Machine-learning estimates, not calculations

crystal & functional & remark & work of separation W$_{sep}$ [J m⁻²] \\
\hline
tetragonal HfO$_{2}$(001) with a TiSe$_{2}$(0001) overlayer & ML-r²SCAN+rVV10 & this method failed a lab check: work of separation & 0.32 \\
CaPdF$_{6}$(01$\bar{1}$2) with a CaSnF$_{6}$(11$\bar{2}$0) overlayer & ML-r²SCAN+rVV10 & - & 0.63 \\
Cmcm TaB(001) on I4/mmm ZrH2(101) & ML-r²SCAN+rVV10 & - & 3.34 \\
BaF$_{2}$(110) with a ScPtSb(110) overlayer & ML-r²SCAN+rVV10 & - & 1.05 \\
HfSiS(001) with a Cs(110) overlayer & ML-r²SCAN+rVV10 & - & 0.59 \\
Fm-3m Cu(110) on P42/mmc PtS(100) & ML-r²SCAN+rVV10 & this method failed a lab check: work of separation & 2.58 \\
InNbO$_{4}$(010) with a WSi$_{2}$(001) overlayer & ML-r²SCAN+rVV10 & this method failed a lab check: work of separation & 2.07 \\
WO$_{3}$(001) with a Ti$_{5}$Si$_{3}$(10$\bar{1}$0) overlayer & ML-r²SCAN+rVV10 & this method failed a lab check: work of separation & 2.61 \\
Pt$_{2}$Si(100) with a hexagonal NbN(10$\bar{1}$2) overlayer & ML-r²SCAN+rVV10 & - & 3.86 \\
CaMoO$_{4}$(001) with a LaRu$_{2}$(100) overlayer & ML-r²SCAN+rVV10 & this method failed a lab check: work of separation & 1.56 \\
RbAlF$_{4}$(100) with a CuBS$_{2}$(110) overlayer & ML-r²SCAN+rVV10 & - & 0.27 \\
P63/mmc Ta2GaC(0001) on P42/mnm TiO2(101) & ML-r²SCAN+rVV10 & this method failed a lab check: work of separation & 3.09 \\
Cr(110) with a MoC(11$\bar{2}$0) overlayer & ML-r²SCAN+rVV10 & - & 4.34 \\
AgGaSe$_{2}$(110) with a NiAl(110) overlayer & ML-r²SCAN+rVV10 & this method failed a lab check: work of separation & 1.2 \\
ZrRh$_{3}$(100) with a CrB(010) overlayer & ML-r²SCAN+rVV10 & - & 4.79 \\
ScPd$_{3}$(100) with a ZrPtGe(001) overlayer & ML-r²SCAN+rVV10 & - & 3.36 \\